Output of a DFT surrogate for known or invented materials (not simulated directly)

At the ML-r2SCAN level, neutral v_Se in AgMg2InSe4 (#2) (in the selenium-rich limit) shows an E_f of 2.35 eV.
According to ML-r2SCAN+U, neutral v_I in Ac3O4I (#123) (in the iodine-rich limit) has an E_f of 4.32 eV.
According to ML-r2SCAN, neutral v_C in C12H12CdN4O5S (#2) (in the carbon-rich limit) has an E_f of 0.39 eV.
According to ML-r2SCAN, a neutral Au vacancy in TiV2Au2C2 (R-3m) (Au-rich) has an E_f of 0.80 eV.
At the ML-r2SCAN level, neutral v_Hf in Sr2Hf7O16 (#148) (in the hafnium-rich limit) shows an E_f of 15.43 eV.
According to ML-r2SCAN, neutral v_Mg in Mg6AgAl2 (#189) (in the magnesium-rich limit) has an E_f of 0.75 eV.
According to ML-HSE06, a neutral O vacancy in ZnGa2O4 (R-3) (O-rich) has an E_f of 4.21 eV.
According to ML-r2SCAN, neutral v_Si in Zr2SiSe4 (#21) (in the silicon-rich limit) has an E_f of 0.79 eV.
At the ML-r2SCAN level, neutral v_Mg in double perovskite Gd2MgTiO6 (in the magnesium-rich limit) shows an E_f of 9.24 eV.
At the ML-HSE06 level, neutral v_O in Hf6TiGeO16 (#58) (in the oxygen-rich limit) shows an E_f of 4.65 eV.
According to ML-r2SCAN, neutral v_Sr in SrAuSn (#62) (in the strontium-rich limit) has an E_f of 2.85 eV.
According to ML-r2SCAN, neutral v_Rh in Ta2NbRh (#225) (in the rhodium-rich limit) has an E_f of 3.97 eV.